# Predictions of a model fitted to DFT for possibly hypothetical materials (not simulated directly)

crystal	theory	remark	n-type Schottky barrier [eV]
ML Sb₂Te₃/CoSi₂ (111) interface	ML-r2SCAN+rVV10 with HSE06 band edges	this method failed a lab check	-0.03
ML WSSe (S side down)/Rh (111) interface	ML-r2SCAN+rVV10 with HSE06 band edges	this method failed a lab check	0.80
ML SnO/Ir (110) interface	ML-r2SCAN+rVV10 with HSE06 band edges	this method failed a lab check	2.10
ML BiOCl/Os (101̄0) interface	ML-r2SCAN+rVV10 with HSE06 band edges	this method failed a lab check	-0.22
ML TiS₃/TaC (100) interface	ML-r2SCAN+rVV10 with HSE06 band edges	this method failed a lab check	0.10
ML GaTe/Bi (0001) interface	ML-r2SCAN+rVV10 with HSE06 band edges	this method failed a lab check	0.44
monolayer h-BN on Nb(110)	ML-r2SCAN+rVV10 with HSE06 band edges	this method failed a lab check	1.95
ML MoSSe (Se side down)/PdTe₂ interface	ML-r2SCAN+rVV10 with HSE06 band edges	this method failed a lab check	1.09
ML WSi₂N₄/Pt (111) interface	ML-r2SCAN+rVV10 with HSE06 band edges	this method failed a lab check	1.98
ML InSe/Cd (0001) interface	ML-r2SCAN+rVV10 with HSE06 band edges	this method failed a lab check	0.05
monolayer ZrNCl on TaSe2	ML-r2SCAN+rVV10 with HSE06 band edges	this method failed a lab check	0.99
ML SnS/Pd (100) interface	ML-r2SCAN+rVV10 with HSE06 band edges	this method failed a lab check	0.84
ML HfS₂/RhTe₂ interface	ML-r2SCAN+rVV10 with HSE06 band edges	this method failed a lab check	0.33
monolayer α-In2Se3 (octahedral In down) on Sb(0001)	ML-r2SCAN+rVV10 with HSE06 band edges	this method failed a lab check	-0.39
monolayer ZrNCl on Cd(10-10)	ML-r2SCAN+rVV10 with HSE06 band edges	this method failed a lab check	0.16
ML MoTe₂/TiS₂ interface	ML-r2SCAN+rVV10 with HSE06 band edges	this method failed a lab check	1.42
monolayer h-BN on Bi(0001)	ML-r2SCAN+rVV10 with HSE06 band edges	this method failed a lab check	2.83
ML GaSe/NiAl (110) interface	ML-r2SCAN+rVV10 with HSE06 band edges	this method failed a lab check	1.03
ML phosphorene/Pt₃Sn (111) interface	ML-r2SCAN+rVV10 with HSE06 band edges	this method failed a lab check	0.44
ML PtTe₂/NbS₂ interface	ML-r2SCAN+rVV10 with HSE06 band edges	this method failed a lab check	1.03
ML ZrNCl/Ir (111) interface	ML-r2SCAN+rVV10 with HSE06 band edges	this method failed a lab check	0.53
ML PtTe₂/1T-TaS₂ interface	ML-r2SCAN+rVV10 with HSE06 band edges	this method failed a lab check	0.84
ML PtSe₂/Re (0001) interface	ML-r2SCAN+rVV10 with HSE06 band edges	this method failed a lab check	1.05
monolayer BiOCl on HfTe2	ML-r2SCAN+rVV10 with HSE06 band edges	this method failed a lab check	0.19